Estimates, from a fitted model

# ML-estimated band gap [electron volts]
MnTaO3 is 2.55
WS1.2Se0.8 (P6_3/mmc, no. 194) is 1.87
La0.95Ce0.05Br3 is 4.83
Mg3PN is 1.61
Cu2Mn0.8Cd0.2SnS4 is 1.51
Cr0.95In0.05PSe3 is 0.97
Sb1.96Bi0.04Te3 (R-3m, no. 166) is 0.23
Al0.75Fe0.25AgO2 is 2.60
Ge0.2Te0.22Pb0.78Se0.8 is 0.37
Cu2Nb4O11 is 1.90
Pb2.4Sr0.6Ga3SbSi2O14 is 3.87
CuC0.952S0.952N0.95Br0.05 is 3.84
BH5Br2O6 (Pbca) is 4.74
CsHf1.14W0.86O6 (Fd-3m, no. 227) is 3.52
Sn0.9B0.1O2 is 3.89
Ag3K(MoS4)2 (P-3m1, no. 164) is 1.80
Ag3Co(CO)6 is 2.91
Cs2SiAs2S6 is 2.54
Fe0.1BiB2.9O6 (C2) is 3.51
Cs2Sn0.94GePb0.06Br6 is 1.94
N0.94Br0.06 is 5.40
RbNaTi0.9Ge0.1O3 is 3.99
Ni3.84Mg0.16O3 is 2.50
AgBiSe1.3S0.7 is 0.54
SmVO3.25S0.75 is 2.28
Mn0.94Pt0.06Cd3Te4 is 1.75
AgIn(SeO3)2 is 3.68
Fe0.1Ni0.9O is 3.72
K2Hg3S4 is 2.53
CaHfC2O7 is 5.96
LiZrAg3Se4 (P-43m, no. 215) is 2.00
K2MgLi8S1.8Cr0.2O12 is 4.24